compound; space group; theory; shear modulus [GPa]
trigonal CsScPbS3; P-3m1; ML-r²SCAN+rVV10; 28
tetragonal NaSnTe2; I4/mcm; ML-r2SCAN; 10